1. In16Mo16C7N in P63/mmc: ML-DFT (r2SCAN) phonon-limited resistivity at 300 K 78 μΩ cm
2. trigonal Nb12C3N5 in P3m1, #156: ML-DFT (r2SCAN) phonon-limited resistivity at 300 K 60 μΩ cm
3. tetragonal SnRhLa in P4/mmm, #123: ML-DFT (r2SCAN) phonon-limited resistivity at 300 K 83 μΩ cm
4. triclinic Ag3Ca3Sr2Ba4 in P-1, #2: ML-DFT (r2SCAN) phonon-limited resistivity at 300 K 89 μΩ cm
5. Pd2Sm2Ge3 in Pbam: ML-DFT (r2SCAN) phonon-limited resistivity at 300 K 70 μΩ cm
6. cubic AlCoRh2 in Fm-3m, #225: ML-DFT (PBEsol) phonon-limited resistivity at 300 K 9 μΩ cm
7. hexagonal CdScZn in P-62m, #189: ML-DFT (r2SCAN) phonon-limited resistivity at 300 K 39 μΩ cm
8. rhombohedral Zr2Hf2SrRaC2N4 in R-3m, #166: ML-PBEsol + SOC phonon-limited resistivity at 300 K 48 μΩ cm
9. cubic CoMn2Ge in F-43m, #216: ML-DFT (PBEsol) phonon-limited resistivity at 300 K 68 μΩ cm
10. monoclinic Sc5AsIr5 in C2/m, #12: ML-DFT (PBEsol) phonon-limited resistivity at 300 K 29 μΩ cm
11. cubic Co2FeMn in Fm-3m, #225: ML-PBEsol + SOC phonon-limited resistivity at 300 K 7 μΩ cm
12. Ba2Ru6As5 in I4/mmm: ML-DFT (r2SCAN) phonon-limited resistivity at 300 K 37 μΩ cm